Rough figures, taken from calculations and perturbed at random.

The short answer is that the approximate r2SCAN migration barrier ΔEm in all three dimensions (upper limit) for F migration by the interstitial mechanism in GeO2 (P42/mnm, rutile, charge +1) is about 1.86 eV.
Turning to zirconium-vacancy-assisted migration of zirconium-site tin in monoclinic zirconium(IV) oxide (No. 14, q = -4), the approximate r2SCAN migration barrier ΔEm in all three dimensions (upper limit) amounts to 3.68 eV.
In this work, the E_seg at the most stable site for Cu with Sr in solid solution (700 K) at the approximate r2SCAN level is about -2.38 eV.
Note on the tetragonal Zr3GeO8(001)/monoclinic HfZrO4(001) [ferroelectric hafnia (100)] interface: valence band step from HfZrO4 to Zr3GeO8 with approximate r2SCAN+rVV10 with HSE06 band edges is about -0.09 eV.
The segregation energy E_seg from the bulk obtained with approximate r2SCAN (VASP, relaxed) for Ga_Ge at the a-Ti0.50(Si,Ge)0.50/Si0.5Ge0.5 contact (plane 5, site 3, 1 Ge + 3 Si neighbours, sample 13) is about -0.16 eV.
Property: migration barrier along [0 0 1]; system: Al migration by the interstitial mechanism in SnO2 (P42/mnm, rutile, charge +3); approximate r2SCAN value: 0.17 eV.
